Machine-learning estimates, not calculations

| Formula | Method | Work of separation [J/m²] |
|---|---|---|
| Ba5Ta4O15(0001) deposited on K3P(10-10) | ML-r²SCAN+rVV10 | 1 |
| GaAs(100) deposited on ZrSe3(101) | ML-r²SCAN+rVV10 | 0.85 |